Estimated by a model fitted to DFT

alpha-quartz SiO2, extra, interstitial O atom beside F in place of one O atom; ML-estimated HSE06 (remark: shallow levels aren't counted); +1/0 thermodynamic level (from VBM) 1.49 eV